# Machine-learning estimates for possibly hypothetical materials (not simulated directly)

Crystal & Functional & Remark & Energy of formation from the elements [eV/atom] \\
\hline
amorphous Al₀.₇₃Si₀.₂₇O₀.₈₇N₀.₅₁ & ML-r2SCAN+rVV10 & a learned potential made the glass & -2.4 \\